Estimated by a model fitted to DFT

With surrogate HSE06, we obtain for Ta on Al's site next to interstitial Fe in θ-Al2O3 in C2/m a binding energy (positive if they attract) (Ta_Al(+1) + Fe_i(+1) → Ta_Al–Fe_i(+2)) of 0.14 eV. Calculations on the As–Si complex (As_Hf–Si_Hf) in monoclinic HfO₂ with surrogate HSE06 yield a binding energy (positive if they attract) (As_Hf(-1) + Si_Hf(-2) → As_Hf–Si_Hf(-3)) of 0.61 eV. With estimated HSE06, we obtain for Si on C's site next to interstitial Cu in 4H-SiC in P63mc a binding energy (positive if they attract) (between neutral defects) of 0.53 eV. Calculations on diffusion of the Al_Zr-V_Zr complex in tetragonal ZrO₂ in P4₂/nmc, tetragonal (tetragonal, net charge -5) with surrogate r²SCAN yield a migration barrier of 2.63 eV.